These calculated values have been blurred a little, so none is exact

Q: What does approximate HSE give for a Si–C defect pair (Si_Hf–C_O) in hafnia [Pca2_1, No. 29]?
A: The transition level (+2/+4) above E_v is 3.67 eV.

Task: estimate the approximate HSE result for a Si–N defect pair (Si_In–N_O) in bixbyite indium(III) oxide [Ia-3, No. 206] (remark: the host may rearrange around N_O–Si_In(+2)).
Answer: transition level (0/+2) above E_v 2.15 eV